Estimated by a model fitted to DFT

1. VC (001) (rock salt structure)/Ce (001) interface: ML-estimated r2SCAN+rVV10 (remark: this method has passed no lab check, and failed one on pairs that react) reversible work per unit area to separate the interface into two free surfaces 2.75 J/m²
2. cubic Li₂Se (110)/tetragonal CuGaTe₂ (110) interface: ML-estimated r2SCAN+rVV10 work per unit area to separate the interface into two free surfaces 0.85 J/m²
3. I4/mmm MoSi2(101) on Fd-3m La2Hf2O7(110): ML-estimated r2SCAN+rVV10 (remark: this method failed a lab check: work of separation) work per unit area to separate the interface into two free surfaces 0.97 J/m²
4. Pnnm NiSb2(101) on Fm-3m PbSe(100): ML-estimated r2SCAN+rVV10 (remark: this method failed a lab check: work of separation) work per unit area to separate the interface into two free surfaces 0.67 J/m²
5. tetragonal FePt (101)/tetragonal SnO₂ (100) interface: ML-estimated r2SCAN+rVV10 (remark: this method failed a lab check: work of separation) work per unit area to separate the interface into two free surfaces 1.84 J/m²
6. Pnma PdSi(101) on Pn-3m Ag2O(100): ML-estimated r2SCAN+rVV10 (remark: this method failed a lab check: work of separation) work per unit area to separate the interface into two free surfaces 2.25 J/m²
7. cubic Co₂MnSi (110)/rhombohedral SrZrN₂ (10-14) interface: ML-estimated r2SCAN+rVV10 (remark: this method failed a lab check: work of separation) work per unit area to separate the interface into two free surfaces 1.44 J/m²
8. cubic LiBr (110)/cubic pyrochlore Ca₂Ta₂O₇ (110) interface: ML-estimated r2SCAN+rVV10 work per unit area to separate the interface into two free surfaces 0.61 J/m²
9. RuAl(110) on Si3N4(0001) (α-silicon nitride structure): ML-estimated r2SCAN+rVV10 (remark: this method failed its lab check) reversible work per unit area to separate the interface into two free surfaces 2.21 J/m²
10. D03-ordered Fe₃Al (110)/hexagonal Hf₅Al₃N (10-10) interface: ML-estimated r2SCAN+rVV10 work per unit area to separate the interface into two free surfaces 3.54 J/m²
11. cubic ZrRh₃ (100)/trigonal Pr₂O₂S (01-11) interface: ML-estimated r2SCAN+rVV10 (remark: this method failed a lab check: work of separation) work per unit area to separate the interface into two free surfaces 1.94 J/m²
12. hexagonal Co (10-10)/TaN (10-10) [P-62m] interface: ML-estimated r2SCAN+rVV10 work per unit area to separate the interface into two free surfaces 4.02 J/m²